These calculated values have been blurred a little, so none is exact

Calculations on C on O's site next to Ga on Si's site in α-quartz SiO2 (space group P3221) with approximate HSE06 hybrid DFT (remark: C_O–Ga_Si can rearrange into a lower defect) yield an E_bind (neutral defects, energy cost of separating the pair) of 3.02 eV. Calculations on a pair made of zirconium replacing lanthanum and hafnium replacing lanthanum (ZrLa–HfLa) in A-type La₂O₃ with approximate HSE06 hybrid DFT yield an Ec − ε(+2/0) of 0.85 eV.